According to ML-hybrid DFT (HSE06), NaAl3Si2F18 in P-3m1 has a reflectivity below the band gap of 0.024. According to ML-hybrid DFT (HSE06), Lu4Mg4SiO12 in Pnma has a reflectivity below the band gap of 0.08.